yeah K2NaBiBr0.37I5.63 has an ML-estimated band-gap energy of 1.69 eV